Formula, Space group, System, Theory, Remark, "Formation energy (charge +1, Fermi level at VBM) [eV]"
orthorhombic Na8GeS6, "Pna2_1, orthorhombic", "H interstitial, in the growth environment that most promotes this defect", ML-r2SCAN with HSE06 band edges, further charges may be stable, -0.31
monoclinic SrEr2O4, "P2_1/c, monoclinic", "Er on the Sr site, in the growth environment that most promotes this defect", ML-r2SCAN with HSE06 band edges, further charges may be stable, -3.59
BaY4Si5O17, P21/m, "Co on O's site, in the growth that favours it most", ML-r2SCAN with HSE06 band edges, further charges may be stable, -0.44
trigonal tungsten sulfoselenide, "P-3m1, trigonal", "Nb-for-W substitution, in the growth environment that most promotes this defect", ML-r2SCAN+rVV10 with HSE06 band edges, further charges may be stable, 0.93
orthorhombic cobalt sulfarsenide, "Pmn2_1, orthorhombic", "H interstitial, in the growth environment that most promotes this defect", ML-r2SCAN with HSE06 band edges, further charges may be stable, 1.64
tetragonal Sr2OSe, "P4/nmm, tetragonal", "O self-interstitial, in the growth environment that most promotes this defect", ML-r2SCAN with HSE06 band edges, further charges may be stable, 1.06
triclinic Hf7TiO16, "P1, triclinic", "vanadium-for-Hf substitution, in the growth environment that most promotes this defect", ML-r2SCAN with HSE06 band edges, further charges may be stable, -1.34
monoclinic CaLaAgTe3, "P2_1/m, monoclinic", "Pm-for-Ca substitution, in the growth environment that most promotes this defect", ML-r2SCAN+rVV10 with HSE06 band edges, further charges may be stable, -0.63